# Learned estimates of DFT results for known or invented materials

Calculations on Tl8SeSBr4 (I-4) with ML-r2SCAN yield a bulk modulus K of 16.7 GPa. Calculations on a (100) slab of AgZnGaAl2 (P2_1/m) with ML-r2SCAN yield a work function of 4.30 eV. With ML-r2SCANh, we obtain for ThCr2Si2C (R3) a formation energy of -0.40 eV per atom. Calculations on Sc4PtGa3 (I4/mmm) with ML-r2SCAN yield a plasma energy ħω_p of 3.24 eV. With ML-r2SCAN+rVV10, we obtain for O and Se on each other's sites in Tc2Se3O (P3m1) (charge: 0) a defect formation energy E_form of a closely spaced antisite pair of 0.42 eV. Calculations on the O_i defect in NaRhP2O7 (P2_1/c) (at the allowed chemical potentials that minimize its formation energy) with ML-r2SCAN with HSE06 band edges (remark: further charges may be stable) yield a formation energy (E_F = E_g/2) of 2.69 eV. Calculations on ZrSc2Cu3Sb6Au (P-1) with ML-r2SCAN yield an intrinsic resistivity at 300 K of 35.5 uOhm cm. With ML-r2SCAN+rVV10 with HSE06 band edges, we obtain for a film of TaO2(110) [P4_2/mnm] on Bi2SiO5(100) [Cmc2_1] (remark: this method failed a lab check) a Schottky barrier height for electrons of 0.79 eV. With ML-HSE06, we obtain for a (01-12) slab of Na4CrIr3S8 (R-3m) (from the bulk band edges) an ionization potential (IP) of 5.07 eV. With ML-r2SCAN with HSE06 band edges, we obtain for a Zr2Cu/β-Ga2O3(100) Schottky contact (remark: this method failed a lab check) a Schottky barrier height for electrons of 0.09 eV. Calculations on melt-quenched amorphous Al0.91Hf0.09O1.182N0.242 with ML-r2SCAN+rVV10 (remark: a learned potential made the glass) yield an E-modulus of 173 GPa. With ML-r2SCAN+rVV10 with HSE06 band edges, we obtain for ScAlN2(110) [Pmc2_1] [wurtzite (10-10)] on Ba3P4(100) [Fdd2] a valence-band offset (film minus the substrate) of -1.61 eV. Calculations on a Pd5In3/InAs(110) Schottky contact with ML-r2SCAN with HSE06 band edges (remark: this method failed a lab check) yield a Schottky barrier height for electrons of -0.36 eV. With ML-r2SCAN+rVV10 with HSE06 band edges, we obtain for the Se_Cd defect in ordered CdTe0.5Se0.5 (P1) (at the allowed chemical potentials that minimize its formation energy) (remark: further charges may be stable) a formation energy (E_F = E_g/2) of 1.89 eV. Calculations on Mg24Zn4V3WO32 (P4/mmm) with ML-r2SCAN+U yield a formation energy of -2.72 eV per atom. Calculations on a (111) slab of Y9Nb2Sn3S6N4 (Pmm2) with ML-r2SCAN+rVV10 yield a work function of 3.36 eV. Calculations on an isolated Mo solute atom in Ir (Fm-3m) with ML-r2SCAN yield a solution energy relative to the elemental solute of -1.18 eV. Calculations on Ba2FeNbO6 (P6_3/mmc) with ML-r2SCAN, with PBEsol+U's ε∞ yield a static dielectric constant κ of 52.1. Calculations on a (010) slab of LiInNi3Pd4 (Cm) with ML-r2SCAN yield a work function of 4.37 eV. Calculations on Cu18Sc17RhO36 (P-3m1) with ML-r2SCAN yield an effective mass (holes) of 7.6 m₀. With ML-r2SCAN+rVV10 with HSE06 band edges, we obtain for ZrO2(110) [Pca2_1] on CuGaS2(110) [I-42d] a valence-band offset (film minus the substrate) of -2.93 eV. With ML-r2SCAN on a learned potential's paths, we obtain for Te migration by the interstitial mechanism in PdIrTe3 (Cmc21) (path: the easiest) an E_mig of 0.41 eV. Calculations on a Ni2B/Ge(111) Schottky contact with ML-r2SCAN with HSE06 band edges (remark: this method failed a lab check) yield a Schottky barrier height for electrons of 0.61 eV. Calculations on Tl2MnSnTe4 (I-42m) with ML-r2SCAN (remark: without LO-TO splitting) yield a highest phonon wavenumber at q = 0 (without LO–TO splitting) of 200 cm⁻¹. Calculations on LaNp3Bi2O12 (C2/c) with ML-HSE06 yield an estimated band gap of 2.73 eV. With ML-r2SCAN, we obtain for the Co(Hf) alloy at 500 K a grain boundary segregation free energy of -0.78 eV. Calculations on a (01-15) slab of CaMgO2 (R-3m) with ML-r2SCAN+rVV10 yield a γ_surf of 1.26 J m⁻². Calculations on B8TeSeS7O7 (R32) with ML-r2SCAN+rVV10 yield a formation energy of -1.43 eV per atom. Calculations on melt-quenched amorphous (In2O3)0.65(Y2O3)0.32(B2O3)0.03 with ML-r2SCAN (remark: a learned potential made the glass) yield a zero-frequency dielectric constant of 16.8. With ML-r2SCAN and HSE06, we obtain for TlAg2AsS4 (I-42m) an optical permittivity ε_opt of 6.81. With ML-r2SCAN, we obtain for H in Ag at 450 K a grain boundary segregation free energy of -0.01 eV. With ML-HSE06 on a learned potential's paths, we obtain for K diffusion via vacancies in Ag2KI3 (P-3m1) (ion charge: 1, path: the easiest) an E_mig of 0.49 eV.